Estimated by a model fitted to DFT

ML-estimated r2SCAN+rVV10 predicts that the PrHg(110)/RbHoO$_2$(0001) interface (remark: this method failed a lab check: work of separation) has a work of separation (WoS) of 0.28 J/m².
ML-estimated r2SCAN+rVV10 gives the CoF$_2$(101)/CrN(100) interface a work of separation (WoS) of 1.69 J/m².
ML-estimated r2SCAN+rVV10 gives the Cu$_3$Ge(001)/Mo$_2$N(100) interface a work of separation (WoS) of 2.8 J/m².
ML-estimated r2SCAN+rVV10 predicts that the CuAu(101)/Li$_2$AgSb(110) interface (remark: this method failed a lab check: work of separation) has a work of separation (WoS) of 1.73 J/m².
ML-estimated r2SCAN+rVV10 gives the CaPtF$_6$(01$\bar{1}$2)/ZnGa$_2$O$_4$(111) interface a work of separation (WoS) of 0.93 J/m².
ML-estimated r2SCAN+rVV10 predicts that Fm-3m NbN(100) on F-43m ZnS(100) (remark: this method failed a lab check: work of separation) has a work of separation (WoS) of 0.9 J/m².
ML-estimated r2SCAN+rVV10 gives P21 Te2O5(100) on P4/nmm LaCuOSe(101) a work of separation (WoS) of 1.21 J/m².
ML-estimated r2SCAN+rVV10 predicts that the Sr(111)–ScB$_2$(10$\bar{1}$1) interface (remark: this method has passed no lab check, and failed one on pairs that react) has an interfacial cleavage energy of 1.56 J/m².
ML-estimated r2SCAN+rVV10 predicts that the Li(110)/rhombohedral Al$_2$O$_3$(0001) interface (remark: this method failed a lab check: work of separation) has a work of separation (WoS) of 2.11 J/m².
ML-estimated r2SCAN+rVV10 gives the NiSb(10$\bar{1}$0)/ZrB$_{12}$(100) interface a work of separation (WoS) of 1.64 J/m².
ML-estimated r2SCAN+rVV10 predicts that the Hf(10$\bar{1}$0)/SrSi$_6$N$_8$(100) interface (remark: this method failed a lab check: work of separation) has a work of separation (WoS) of 4.34 J/m².
ML-estimated r2SCAN+rVV10 gives I4/mmm NbGa3(112) on Pnma Ru2Si(010) a work of separation (WoS) of 3.69 J/m².
ML-estimated r2SCAN+rVV10 predicts that the Ir$_3$Si$_4$(100)/PdHg(110) interface has a work of separation (WoS) of 2.28 J/m².
ML-estimated r2SCAN+rVV10 gives Cu3Au(111) on Mo2N(101) (anti-anatase structure) (remark: this method has passed no lab check, and failed one on pairs that react) an interfacial cleavage energy of 2.75 J/m².
ML-estimated r2SCAN+rVV10 gives Pm-3m NdHg(110) on I4/mmm Gd2BiO2(001) a work of separation (WoS) of 2.24 J/m².
ML-estimated r2SCAN+rVV10 predicts that I4/mcm SrS2(001) on P63/mmc YCuO2(11-22) has a work of separation (WoS) of 1.2 J/m².
ML-estimated r2SCAN+rVV10 gives the Mo(100)/LaRu$_2$(111) interface a work of separation (WoS) of 3.56 J/m².
ML-estimated r2SCAN+rVV10 predicts that the Ag(111)/Co$_2$AlSi$_2$(0001) interface has a work of separation (WoS) of 2.11 J/m².
ML-estimated r2SCAN+rVV10 gives the Mo$_5$Si$_3$(100)/CdO(100) interface (remark: this method failed a lab check: work of separation) a work of separation (WoS) of 2.11 J/m².
ML-estimated r2SCAN+rVV10 gives P6/mmm YGa2(0001) on Cmc21 Si2N2O(100) (remark: this method failed a lab check: work of separation) a work of separation (WoS) of 3.88 J/m².
ML-estimated r2SCAN+rVV10 predicts that the LaOCl(001)/LiF(100) interface has a work of separation (WoS) of 0.21 J/m².
ML-estimated r2SCAN+rVV10 gives the Ga(111)/AuBr(001) interface (remark: this method failed a lab check: work of separation) a work of separation (WoS) of 0.39 J/m².
ML-estimated r2SCAN+rVV10 predicts that the CuPd(110)–NaTaO$_3$(010) interface (remark: this method failed a lab check: a work of adhesion's change between two substrates) has an interfacial cleavage energy of 0.73 J/m².
ML-estimated r2SCAN+rVV10 predicts that the Ti$_2$InN(0001)/BaCO$_3$(001) interface (remark: this method failed a lab check: work of separation) has a work of separation (WoS) of 0.4 J/m².